Machine-learning estimates, not calculations

- Fd-3m HfMo2(111) on P63/mmc Ti(10-11): ML-estimated r²SCAN+rVV10 interface separation energy 5.64 J/m²